Compound	Space group	Functional	Remark	Result
tetragonal ordered BeHgTe1.5Se0.5	P-4m2	ML-r²SCAN	without LO-TO splitting	highest zone-center phonon 468 cm⁻¹
amorphous Ge0.82Ta0.12Hf0.06O2.06	-	ML-r²SCAN+rVV10	a learned potential made the glass	density 4.46 g/cm³